Estimates, from a fitted model

# ML-estimated C44 [gigapascals]; ML-estimated bulk modulus [GPa]; ML-estimated tensile modulus [GPa]; ML-estimated volume per atom [Å³]
Co2S: 81, 154, 171, 12.16
Be2CO4: 45.8, 96, 141, 9.42
F2: 1.66, 4.01, 8.9, 15.15
Te8O19: 24.9, 53, 85, 13.92
KC3F4: 4.48, 12.6, 14.3, 14.14
MnSi2: 117, 152, 291, 12.21
trigonal Nd1.9Pr0.1O3 (P-3m1): 58, 137, 136, 15.86
Hg0.85Mg0.15Se: 16.2, 53, 38.4, 27.7
EuAl3: 55, 60, 102, 21.1
Hf0.08Zr0.92Zn2: 63, 109, 157, 16.89
Sr3Br: 8.3, 15.6, 17.1, 46.0
BO2: 9.2, 15.8, 35.1, 12.29
Fe2ScO4: 57, 151, 146, 11.46
CsKCl2: 5.3, 17.1, 21.8, 34.9
ZnNaO3: 22.6, 63, 74, 12.11
NaCaF3: 27.1, 57, 78, 13.81
Fe0.752Tl0.188O: 42.5, 115, 111, 12.74
ZrB1.773Al0.197: 226, 215, 459, 10.96
Ba0.8Ir1.2C2.946: 24.2, 108, 131, 16.02
Y0.95Gd0.05Si1.67: 59, 92, 136, 19.15
Li6MgSnBr12: 11.5, 19.1, 24.9, 25.3
Rh1.3Pb1.7: 40.4, 98, 98, 20.8
AuTa9: 87, 211, 214, 18.02
Ba0.08Eu0.92: 14.8, 12.2, 19.7, 47.5